Estimates, from a fitted model

# ML-estimated Debye characteristic temperature [K]; ML-estimated shear modulus [GPa]; ML-estimated atomic volume Ω [Å³]
TaSrN (space group Pnma) | 277 51 18.85
Sr₂Ti₂Cl₂OF₂ | 302 34 17.50
Ga₀.₃In₁.₇Se₃ | 189 16 27.8
MnBi2O6 | 321 53 12.61
PrSi₂Y₂C | 376 58 21.4
As0.9P0.1 (space group R-3m) | 273 31 21.7
Y₂Ta | 221 29 27.0
RbHfON | 305 50 16.77
Ni₆Ta₆C | 338 110 13.41
Zr₆NO | 318 62 17.95
Cs2AgTe4 | 126 8 40.7
scandium tribromide | 165 10 30.5
C₆H₁₈POF₃ | 264 4.6 9.17
Be3SiI10 | 123 6.8 36.5
Ce₃Mg₆Nb₂Ni₆Rh₆ | 280 46 16.38
Li₇Sn₁.₉Ge₀.₁ | 335 21 17.79
PbSb (space group R3̄m, #166) | 158 21 30.8
Ba₀.₈₉Ni₀.₄P₁₂Ir₃.₆ | 400 90 16.43
Rb₂Cr₃As₃ | 196 17 23.7
Y0.95Dy0.05 | 234 25 33.1
BaNi3N (space group Pm-3m) | 247 42 15.06
Tl3FeF5 | 174 13 18.51
Hf₀.₈Ta₀.₂B | 508 170 12.34
Au₀.₉₆Al₀.₀₄ | 154 25 16.80
Ca2LuTiO6 | 518 90 12.25
GeIrSO₆ | 406 54 11.72
Ba₀.₀₈Sr₀.₉₂CrAs₂O₇ | 378 34 13.58
LaSi2Sn4Rh (space group P4/mmm) | 258 36 22.5
SrO₀.₉₅Ga₀.₀₅Ge (space group P6̄m2, #187) | 318 36 20.2
NaZn₂Se₂ | 241 20 22.0
LiZn₂InS₄ | 313 24 21.1
Sn₂Os₂Pd₇ | 268 67 15.22